About these data: all values are estimated by a machine-learned model of the named method and are neither calculated nor measured. Some random noise has been added.

For the Fe(110)-on-Co-terminated CoSi(111) interface carrying H impurities at 4.5e14 cm⁻² (remark: this method has passed no lab check, and failed one on pairs that react), the work of adhesion (energy per area to part the interface into relaxed surfaces, leaving the impurity where the energy is lower) at the ML-estimated r2SCAN+rVV10 level of theory is about 3.35 J m-2.
Evaluating the binding energy (positive if they attract) (between neutral defects) for Br on O's site next to Fe on Al's site in theta-Al2O3 (C2/m) with ML-estimated HSE06 gives 2.0 eV.
With ML-estimated r2SCAN+rVV10, the film-substrate work of separation (including relaxation, with the impurity remaining on the surface where it is more stable) for the Pt(111)/LiCl(110) stack with an amount of Al equivalent to 0.82 ML between the layers (remark: this method failed a lab check: a work of adhesion's change between two substrates) is 0.6 J m-2.
Method: ML-estimated r2SCAN; property: relaxed separation work (lower of the values for leaving the impurity on the film or on the substrate); structure: Ag(001)/rutile-type GeO₂(100) with Cl at a dose of 1.2e15 cm^-2 between film and substrate (remark: not checked against measurements); value: 0.0 J m-2.
The ML-estimated HSE06 functional places the stepwise interstitial binding energy for a complex of one vacancy and three Zn on adjoining lattice sites in α-germanium after capturing interstitial Ti (remark: all defects neutral) at about 1.8 eV.
The attachment energy (one extra neutral interstitial joining a neutral cluster, positive if bound) for the dopant-decorated vacancy N2V in diamond cubic silicon (Fd-3m) with a single Sc interstitial attached, according to ML-estimated HSE06, is 3.6 eV.
This section concerns Sb replacing Sn adjacent to Te replacing O in α-OSn, whose binding energy (positive if they attract) (between neutral defects) in ML-estimated HSE06 is about -0.04 eV.
Next is the (Pt<sub>In</sub> + Ta<sub>In</sub>) complex in GaInO<sub>4</sub>Zn (P2/m, alloy with ordered site occupancy), where ML-estimated HSE06 puts the binding energy (neutral defects, positive = bound) at about 0.0 eV.
As for a single N interstitial trapped by a cluster of one Sn substituted next to a vacancy in α-germanium, the neutral-interstitial binding energy with ML-estimated HSE06 comes out at 2.6 eV.
In this work, the cumulative binding energy for a dopant-vacancy complex of composition Bi2V in diamond-cubic germanium (remark: all defects neutral) at the ML-estimated HSE06 level is about 3.84 eV.
If ML-estimated HSE06 is used for the Fe–Mo complex (Fe_i–Mo_i) in diamond-cubic Ge (Fd-3m, cubic), the resulting binding energy E_b (> 0 is attractive) for neutral defects is 1.7 eV.
The relaxed separation energy per unit area for Sb(0001)/Ta₂Si(101) with F at 11.2 atoms per nm² between film and substrate (remark: not checked against measurements), according to ML-estimated r2SCAN, is about 0.2 J m-2.
